Tl2LaBr5 (Pnma), (101) surface; ML-r2SCAN+rVV10; ionization potential (IP): 6.39 eV
(10-11) silver vanadium trioxide surface (R-3, #148); ML-r²SCAN; ionization potential (IP): 6.33 eV
(113) SrH2Cl4 surface (Fdd2, #43); ML-r2SCAN+rVV10; ionization potential (IP): 7.78 eV
Sr3USc2P6 (C2/m), (100) surface; ML-r²SCAN; ionization potential (IP): 4.03 eV